Machine-learning estimates, not calculations

- CaSO4(010) with a BeSe(100) overlayer: estimated r2SCAN+rVV10 W_sep 0.65 J m-2
- P63/mmc NiSb(10-10) on C2/c LuNbO4(110): estimated r2SCAN+rVV10 (remark: this method failed a lab check: work of separation) W_sep 0.48 J m-2
- Fm-3m Au(111) on Cmcm La3TaO7(100): estimated r2SCAN+rVV10 (remark: this method failed a lab check: work of separation) W_sep 0.78 J m-2
- AuSn(10-10) with a CuS2(100) overlayer: estimated r2SCAN+rVV10 W_sep 0.78 J m-2
- ThRh3(110) with a BaMoO3(100) overlayer: estimated r2SCAN+rVV10 W_sep 2.52 J m-2
- Ge(111) with a Ti3Ge(110) overlayer: estimated r2SCAN+rVV10 (remark: this method failed a lab check: work of separation) W_sep 2.43 J m-2
- BaWO4(001) with a Bi2MoO6(100) overlayer: estimated r2SCAN+rVV10 W_sep 0.72 J m-2
- ScS(100) with an YAg(111) overlayer: estimated r2SCAN+rVV10 W_sep 1.17 J m-2
- AlAsO4(0001) with a Na2Te(111) overlayer: estimated r2SCAN+rVV10 W_sep 0.71 J m-2
- NbPd3(112) with a Ru(10-11) overlayer: estimated r2SCAN+rVV10 W_sep 5.08 J m-2
- SrZnO2(001) with an Ag(111) overlayer: estimated r2SCAN+rVV10 (remark: this method failed a lab check: work of separation) W_sep 1.13 J m-2
- cubic C(100) with a Li(110) overlayer: estimated r2SCAN+rVV10 (remark: this method failed a lab check: work of separation) W_sep 2.79 J m-2
- Zr5Te4(110) with an YGe3(010) overlayer: estimated r2SCAN+rVV10 W_sep 1.51 J m-2
- Pm-3m YB6(110) on F-43m SiGe(110): estimated r2SCAN+rVV10 (remark: this method failed a lab check: work of separation) W_sep 2.79 J m-2
- TbN(100) with a K2SnCl6(100) overlayer: estimated r2SCAN+rVV10 W_sep 0.65 J m-2
- Fm-3m Ir2P(110) on Pnma PtSi(101): estimated r2SCAN+rVV10 W_sep 3.47 J m-2